Predictions of a model fitted to DFT for known or invented materials (not simulated directly):

AlNbO3 (P-1) was studied in ML-r²SCAN shifted to the HSE06 gap, where its direct absorption edge (α = 1 μm⁻¹) equals 1.54 eV.

Within ML-r²SCAN shifted to the HSE06 gap, Ag4IF3 (Pmmn) is found to have a direct absorption edge (α = 1 μm⁻¹) of 2.53 eV.

Within ML-r²SCAN+rVV10 shifted to the HSE06 gap, K2SrAsH (P4/mmm) is found to have a direct absorption edge (α = 1 μm⁻¹) of 1.86 eV.

Zn2SnF8 (C2/m) was studied in ML-r²SCAN shifted to the HSE06 gap, where its direct absorption edge (α = 1 μm⁻¹) equals 6.27 eV.

B7H8C3N3 (P-1) was studied in ML-r²SCAN+rVV10 shifted to the HSE06 gap, where its direct absorption edge (α = 1 μm⁻¹) equals 4.93 eV.

InGaW2O8 (P-3m1) was studied in ML-r²SCAN+U shifted to the HSE06 gap, where its direct absorption edge (α = 1 μm⁻¹) equals 4.91 eV.

Within ML-r²SCAN shifted to the HSE06 gap, LiSrAsS3 (P21/c) is found to have a direct absorption edge (α = 1 μm⁻¹) of 2.98 eV.

(BrO2)AsF6 (C2/m) was studied in ML-r²SCAN+rVV10 shifted to the HSE06 gap, where its direct absorption edge (α = 1 μm⁻¹) equals 4.12 eV.

Within ML-r²SCAN+U shifted to the HSE06 gap, Zn2CrF6 (P42/mnm) is found to have a direct absorption edge (α = 1 μm⁻¹) of 4.53 eV.

BaV4Cu2O11 (P63mc) was studied in ML-r²SCAN+U shifted to the HSE06 gap, where its direct absorption edge (α = 1 μm⁻¹) equals 1.80 eV.

La6AlInS6O6 (Pbca) was studied in ML-r²SCAN+rVV10 shifted to the HSE06 gap, where its direct absorption edge (α = 1 μm⁻¹) equals 3.60 eV.

In18H42O2OsP2 (P-1) was studied in ML-r²SCAN+rVV10 shifted to the HSE06 gap, where its direct absorption edge (α = 1 μm⁻¹) equals 2.11 eV.